Estimates from a network trained on simulations for possibly hypothetical materials

tetragonal LaSiTi (P4/nmm, no. 129), pair of Ti_Si and Si_Ti antisite defects, charge: 0
functional: ML-r²SCAN
site-exchange energy for two neighboring atoms: 2.49 eV

orthorhombic Ge₃SiZr₂ (Pmma, no. 51), pair of Ge_Si and Si_Ge antisite defects, charge: 0
functional: ML-r²SCAN
site-exchange energy for two neighboring atoms: -0.02 eV

monoclinic Mn₂Pd₂Si₂Sr (C2/m, no. 12), pair of Pd_Sr and Sr_Pd antisite defects, charge: 0
functional: ML-r²SCAN
site-exchange energy for two neighboring atoms: 3.31 eV

rhombohedral CuPd₈Sr₃ (R3m, no. 160), pair of Pd_Cu and Cu_Pd antisite defects, charge: 0
functional: ML-r²SCAN
site-exchange energy for two neighboring atoms: 0.08 eV

rhombohedral Ge₄Ti₆Y (R3̄m, no. 166), pair of Y_Ge and Ge_Y antisite defects, charge: 0
functional: ML-r²SCAN
site-exchange energy for two neighboring atoms: 3.48 eV

rhombohedral Al₄Ge₃ (R3̄m, no. 166), pair of Al_Ge and Ge_Al antisite defects, charge: 0
functional: ML-r²SCAN
site-exchange energy for two neighboring atoms: 1.15 eV

lacunar spinel GaNb₄S₈, pair of Ga_Nb and Nb_Ga antisite defects, charge: 0
functional: ML-r²SCAN
site-exchange energy for two neighboring atoms: 2.60 eV

tetragonal CoMg₅ (I4/mcm, no. 140), pair of Mg_Co and Co_Mg antisite defects, charge: 0
functional: ML-r²SCAN
site-exchange energy for two neighboring atoms: 1.08 eV